Estimates for ideal, clean interfaces

formula; method; remark; work of separation W_sep [J m⁻²]
calcium(111)/TiAl-terminated Ti3AlN(111) (antiperovskite type) stack; surrogate r2SCAN+rVV10; this method has passed no lab check, and failed one on pairs that react; 2.05
Cmce KO(110) on Pnma BaCu2Se2(001); surrogate r2SCAN+rVV10; -; 0.88
pentaniobium trisilicide (110) [I4/mcm] on a niobium arsenide (001) [I41md] substrate; surrogate r2SCAN+rVV10; -; 5.06
silver(111)/dimolybdenum carbide (111) (ζ-Fe2N type) stack; surrogate r2SCAN+rVV10; this method has passed no lab check, and failed one on pairs that react; 2.33
F-43m ZnSe(110) on R-3m NaInSe2(10-14); surrogate r2SCAN+rVV10; -; 0.45
SrHg(111) [Pm-3m] on a Pd3Sn(100) [Pm-3m] substrate; surrogate r2SCAN+rVV10; -; 2.55
P-3m1 PtTe2(0001) on P-62m CaAgAs(0001); surrogate r2SCAN+rVV10; this method failed a lab check: work of separation; 0.7
titanium monoxide (20-1) [C2/m] on an indium(101) [I4/mmm] substrate; surrogate r2SCAN+rVV10; -; 1.55
gold(111) [Fm-3m] on a titanium disilicide (001) [Cmcm] substrate; surrogate r2SCAN+rVV10; -; 2.36
sodium(111) [Im-3m] on a V3Sb(100) [Pm-3n] substrate; surrogate r2SCAN+rVV10; -; 1.13
copper vanadium selenide (100) [P-43m] on a gallium arsenide (100) [F-43m] substrate; surrogate r2SCAN+rVV10; -; 1.02
Im-3m Na(110) on R-3m NaErS2(0001); surrogate r2SCAN+rVV10; this method failed a lab check: work of separation; 0.63